Neural-network predictions for known or invented materials.

With ML-r²SCAN+rVV10 with HSE06 band edges, we obtain for orthorhombic Bi2Al4O9 (100) with a cubic LiZnP (110) overlayer, lattice match 2 a VBM of LiZnP relative to Bi2Al4O9 of 2.61 eV. Calculations on molybdenum phosphide (MoP3) (R-3m) with ML-r²SCAN, from the Fermi surface yield a ⟨ω_p⟩ of 3.15 eV. Calculations on In2Na2O13Se2V2 (P21/c) with ML-r2SCAN yield a bulk modulus B of 49.7 GPa. Calculations on the Ge–Zn antisite pair in strontium zinc germanide (SrZnGe) (P213) (charge: 0) with ML-r2SCAN yield a defect formation energy E_form of a closely spaced antisite pair of 0.94 eV. With ML-r2SCAN, we obtain for the (103) surface plane of barium mercury telluride (Ba7HgTe7) (P4/nmm) an ionization energy of 4.20 eV. Calculations on amorphous Ge40Ti24Te23Nb13 oxide with ML-r²SCAN with HSE06's shift (remark: a learned potential made the glass; this method failed a lab check) yield an estimated band gap energy by the Tauc method of 4.07 eV. Calculations on the (110) surface plane of lead tin sulfide (PbSnS3) (Pnma) with ML-r²SCAN+D4 yield an ionization energy of 5.63 eV. Calculations on amorphous Si78Ta22 oxynitride with 14% N with ML-r2SCAN (remark: a learned potential made the glass) yield a formation energy E_f of -2.59 eV/atom. Calculations on WS2 monolayer on a Nb (100) electrode with ML-r²SCAN+rVV10 yield a rigid work of separation of 2.01 J m⁻². With ML-r2SCAN, we obtain for hafnium rhenium arsenide (Hf3ReAs6) (Cmc21) a plasma energy of 1.98 eV. Calculations on an aluminum-on-zinc substitution in silver zinc tin sulfide (Ag2ZnSnS4) (I-4) with ML-HSE06 (remark: further charges may be stable) yield a (1+/0) level relative to the valence band maximum of 1.62 eV. With ML-r²SCAN+rVV10, we obtain for AcBrF5IPb2 (C2) a CBM effective mass of 0.56 m_e. Calculations on yttrium manganese telluride (Y2MnTe4) (Fd-3m) with ML-r²SCAN+rVV10 yield an estimated VBM–CBM gap of 0.90 eV. With ML-r2SCAN, we obtain for the neutral sulfur vacancy in Mg32S6Se25Te (P-6m2) (S-rich) an E_f of 4.80 eV. With ML-r2SCAN, we obtain for MoN/β-Ga2O3 (001) an interfacial energy σ of -2.15 J m⁻². With ML-r²SCAN+rVV10 with HSE06 band edges, we obtain for Fm-3m Xe(110) on F-43m InP(100), fit 4 a VBM of Xe relative to InP of -3.16 eV. With ML-r2SCAN, we obtain for intermetallic Ba2YPd2Pt3 (P-62m) an estimated VBM–CBM gap of 0.00 eV. Calculations on melt-quenched amorphous (HfO2)0.648(La2O3)0.136(SrO)0.216 with ML-r²SCAN+rVV10 (remark: a learned potential made the glass) yield a modulus of elasticity of 101 GPa. Calculations on sodium lithium sulfide (NaLi3S2) (P-3m1) with ML-r²SCAN+rVV10 yield a G of 31.1 GPa. With ML-r2SCAN, we obtain for sodium cadmium fluoride (Na3CdF6) (R-3) a plasma energy of 0.66 eV. With ML-r2SCAN, we obtain for the dilute limit of Mo doping in Pt a solution energy relative to the elemental solute of -1.81 eV. Calculations on the oxygen self-interstitial in tin tungsten technetium oxide (Sn7W8TcO32) (C2) with ML-HSE06 (remark: further charges may be stable) yield a (1+/0) level relative to the valence band maximum of 0.60 eV. Calculations on Ca10Li2S18Sn4Sr5 (R-3m) with ML-HSE06 yield an estimated VBM–CBM gap of 1.04 eV. Calculations on Gd3ZnGaTe7 (P63) with ML-r2SCAN (remark: without LO-TO splitting) yield a highest-frequency Γ mode without LO–TO splitting of 215 cm-1.